β-Ga₂O₃ (001) with a HfMo₂ overlayer by ML-r2SCAN with HSE06 band edges (remark: this method failed a lab check) -> Schottky barrier height for electrons 0.08 eV